{"compound": "orthorhombic La3Y2Ga3 intermetallic", "space_group": "Immm", "method": "ML-r2SCAN", "plasma frequency [eV]": 2.64}
{"compound": "Sr3La2Pt4Zn2", "space_group": "P-3m1", "method": "ML-r2SCAN+rVV10", "plasma frequency [eV]": 2.81}
{"compound": "hexagonal vanadium zinc tin carbide V4ZnSnC2", "space_group": "P-6m2", "method": "ML-r2SCAN", "plasma frequency [eV]": 2.96}
{"compound": "tetragonal strontium copper indium silicide Sr2CuIn3Si4", "space_group": "P-4m2", "method": "ML-r2SCAN+rVV10", "plasma frequency [eV]": 4.60}
{"compound": "Pd15ZnAs4", "space_group": "P4/mmm", "method": "ML-r2SCAN", "plasma frequency [eV]": 2.51}
{"compound": "orthorhombic Ta3Al2 intermetallic", "space_group": "Cmmm", "method": "ML-r2SCAN", "plasma frequency [eV]": 3.99}
{"compound": "Y5PbS4", "space_group": "I4/m", "method": "ML-r2SCAN, from the Fermi surface", "mean plasma frequency [eV]": 4.13}
{"compound": "monoclinic Cu1 Ge6 Li3 Mn1 Ni6", "space_group": "C2", "method": "ML-r2SCAN", "plasma frequency [eV]": 3.22}
{"compound": "monoclinic Bi1 Nb2 Sb2 Si2 Ti2 W1", "space_group": "C2", "method": "ML-r2SCAN", "plasma frequency [eV]": 2.56}
{"compound": "Yb8Y3Ga21Cu8", "space_group": "C2/m", "method": "ML-r2SCAN", "plasma frequency [eV]": 2.57}
{"compound": "orthorhombic LaNi2Al5 intermetallic", "space_group": "Immm", "method": "ML-r2SCAN, from the Fermi surface", "mean plasma frequency [eV]": 4.84}
{"compound": "cubic aluminum zinc carbide Al3ZnC", "space_group": "Pm-3m", "method": "ML-r2SCAN", "plasma frequency [eV]": 5.23}
{"compound": "hexagonal barium zinc silicide Ba2Zn6Si3", "space_group": "P-62m", "method": "ML-r2SCAN", "plasma frequency [eV]": 2.73}
{"compound": "monoclinic calcium copper tin arsenide CaCuSnAs2", "space_group": "C2/m", "method": "ML-r2SCAN+rVV10", "plasma frequency [eV]": 2.71}
{"compound": "orthorhombic titanium palladium carbide Ti3PdC", "space_group": "Imma", "method": "ML-r2SCAN", "plasma energy in r2SCAN [eV]": 2.37}
{"compound": "tetragonal uranium palladium germanide UPd2Ge2", "space_group": "I4/mmm", "method": "ML-r2SCAN", "plasma frequency [eV]": 3.40}
{"compound": "In3Bi9Se5", "space_group": "P-3", "method": "ML-r2SCAN+rVV10", "plasma frequency [eV]": 1.54}
{"compound": "Bi3PdO7", "space_group": "C2221", "method": "ML-r2SCAN", "plasma frequency [eV]": 1.45}
{"compound": "orthorhombic CaIrZn4 intermetallic", "space_group": "Pmma", "method": "ML-r2SCAN", "plasma frequency [eV]": 4.31}
{"compound": "monoclinic manganese indium nitride MnInN", "space_group": "C2/m", "method": "ML-r2SCAN+rVV10", "plasma frequency [eV]": 3.37}
{"compound": "orthorhombic Cu2 Ge1 La2", "space_group": "Immm", "method": "ML-r2SCAN", "plasma frequency [eV]": 3.02}
{"compound": "tetragonal CaAuPd2Sn intermetallic", "space_group": "I4mm", "method": "ML-r2SCAN", "plasma frequency [eV]": 5.07}
{"compound": "tetragonal Cu6 Pd2 Sb1 Si2", "space_group": "I422", "method": "ML-r2SCAN", "plasma frequency [eV]": 4.92}
{"compound": "monoclinic O3 S2 Y4", "space_group": "C2/m", "method": "ML-r2SCAN+rVV10", "plasma frequency [eV]": 2.44}
{"compound": "cubic ScMgRh4 intermetallic", "space_group": "F-43m", "method": "ML-r2SCAN", "plasma frequency [eV]": 4.73}
{"compound": "Y4C2FSn", "space_group": "P-6m2", "method": "ML-r2SCAN", "plasma frequency [eV]": 2.92}
{"compound": "trigonal strontium yttrium palladium iodide SrYPd2I2", "space_group": "P-3m1", "method": "ML-r2SCAN", "plasma frequency [eV]": 2.67}
{"compound": "triclinic Cd2 Ga12 Mn14 Pt7 Zn1", "space_group": "P1", "method": "ML-r2SCAN", "plasma frequency [eV]": 2.50}
{"compound": "orthorhombic zirconium nickel hydride ZrNiH3", "space_group": "Cmcm", "method": "ML-r2SCAN, from the Fermi surface", "mean plasma frequency [eV]": 4.01}
{"compound": "trigonal MgZrPt2Al2 intermetallic", "space_group": "P-3m1", "method": "ML-r2SCAN", "plasma frequency [eV]": 5.42}
{"compound": "trigonal hafnium palladium germanide HfPdGe", "space_group": "P3", "method": "ML-r2SCAN", "plasma frequency [eV]": 0.95}
{"compound": "RbRu2O6", "space_group": "Fd-3m", "method": "ML-r2SCAN", "plasma frequency [eV]": 1.35}